Estimated by a model fitted to DFT

estimated r2SCAN predicts that Re_int, q = +1 in Ge (diamond-cubic) has a long-range migration barrier of 1 eV.

ML-estimated HSE06 predicts that Ta on interstitial sites with charge +3 in θ-Al2O3 has a kinetic barrier to long-range diffusion of 1.8 eV.